Na3B6O10Br in Pnma
functional: ML-DFT-HSE06
predicted energy band gap: 6.67 eV

C8H8Br2N4O2Re in C2/c
functional: ML-DFT-HSE06
predicted energy band gap: 2.54 eV

In7Ga2Bi2 in P-62m
functional: ML-DFT-HSE06
predicted energy band gap: 0.00 eV

NaBi4Cu3W8O32 in P-1
functional: ML-DFT-HSE06
predicted energy band gap: 2.50 eV

AgPdTeO6 in P-31c
functional: ML-DFT-HSE06
predicted energy band gap: 0.16 eV

BaAu2F8 in I-4
functional: ML-DFT-HSE06
predicted energy band gap: 4.79 eV

RbSb2F7 in C2/c
functional: an ML model of an optimally tuned hybrid with spin-orbit coupling
predicted energy band gap: 7.64 eV

SrAl2(P2O7)2 in P-1
functional: ML-DFT-HSE06
predicted energy band gap: 7.59 eV